About these data: all values are estimated by a machine-learned model of the named method and are neither calculated nor measured. Some random noise has been added.

Checked the ML-predicted r2SCAN segregation energy (best interface site versus semiconductor bulk, negative values favour pile-up) for interstitial vanadium at the junction of Ti2In5 and Si(111) (remark: an idealized interface) and got -1.7 eV.
The ML-predicted HSE06 result for the defect-defect binding energy of an extra Sc atom between lattice sites and one Sb atom in place of a host Ga atom on neighbouring sites in InGaAs2 (remark: all defects neutral) is 0.80 eV.
For the nearest-neighbour pair of vanadium at a site normally held by Si and one H atom in place of a host N atom in Si3N4, the binding energy (separated minus paired, all defects neutral) at the ML-predicted HSE06 level of theory is about 3.6 eV.
If you need the incremental interstitial binding energy for the Zr_i defect added to the Be3V complex in Ge (Fd-3m) (remark: all defects neutral), ML-predicted HSE06 gives about 2.71 eV.
The neutral binding energy (referenced to the two isolated neutral defects, positive if pairing is favoured) that ML-predicted HSE06 assigns to an interstitial Nb atom as a nearest neighbour of interstitial Ta in germanium is 1.5 eV.
In this work, the association energy (energy released on pairing, with all species neutral) for a pair of adjacent defects in GaP comprising a single Y atom replacing Ga and an extra N atom between lattice sites at the ML-predicted HSE06 level is 1.34 eV.
Question: For Ru(0001) bonded to Ni2B(101) (CuAl2 structure) with Cl at 13.4 atoms per nm² in between (remark: this method has passed no lab check, and failed one on pairs that react), what is the relaxed adhesion energy (work per area to split the interface, minimized over which surface keeps the impurity) in ML-predicted r2SCAN+rVV10? Answer: about 2.3 J/m².
